Learned estimates of DFT results for possibly hypothetical materials

[ML-r²SCAN] ErAu2 in contact with H-terminated diamond (110): interface energy = 0.06 J/m²
[an ML model of the study of adsorption in HSE06+D4 (starting from r²SCAN's structures)] Yb4Ru11OsB8 (100) (space group C2/m, monoclinic): adsorption energy of H by HSE06+D4 = -1.17 eV
[ML-r²SCAN with hybrid band edges] amorphous Ta0.9La0.1O2.4 on InAs (remark: a learned potential made the glass; this method failed a lab check): electron barrier = 2.69 eV
[ML-r²SCAN] amorphous SiO2/HfO2 with an oxide layer of 75% Ho and 25% Nb (remark: a learned potential made the glass; this method failed a lab check; the HfO2 is largely crystalline): threshold shift = -0.228 V
[ML-r²SCAN] Cu with Ba in solid solution (400 K): free energy of segregation to grain boundaries = -2.33 eV
[ML-r²SCAN] Nb3VSn2C2 (space group P3m1, trigonal): formation energy = -0.45 eV per atom
[ML-r²SCAN] a-HfO2 with a crystalline Ni3Tc metal gate, with 7 O/nm² at the interface (remark: a learned potential made the glass): unrelaxed work of separation = 2.41 J/m²
[ML-HSE06] FeSO4·H2O (13-1) (space group C2/c, monoclinic), from the bulk band edges: ionization potential = 6.54 eV
[ML-r²SCAN+rVV10 with HSE06 band edges] film of RbHoO2 (0001) on BaSnO3 (110), lattice match 4 (remark: 4f levels left out): valence offset (film less substrate) = 2.35 eV
[ML-r²SCAN] α-Al, La in dilute solid solution: heat of solution from its element = 0.45 eV
[ML-r²SCAN] Nb5InAs2 (211) (space group I4/mcm, tetragonal): surface energy = 1.78 J/m²
[ML-r²SCAN] Zr4NiBa3 (space group Im-3m, cubic), neutral missing Ni atom, μ_Ni at the Ni-rich limit: formation energy = 1.23 eV